# ML estimates for possibly hypothetical materials (not simulated directly)

ML-r2SCAN predicts that Ce2Mg17Ru4 (P-6) has a plasma energy ħω_p of 2.13 eV.